Q: What does ML-r2SCAN give for Sc6Ga5Rh (space group No. 12)?
A: The ΔE_f is -0.70 eV per atom.

Task: estimate the ML-r2SCAN+rVV10 result for SrSc2S4 (space group Pnma).
Answer: ΔE_f -2.35 eV per atom

Q: What does ML-r2SCAN give for V2Rh5Ge (space group No. 55)?
A: The ΔE_f is -0.49 eV per atom.

Q: What does ML-r2SCAN give for Ga2VO3 (space group No. 62)?
A: The ΔE_f is -1.86 eV per atom.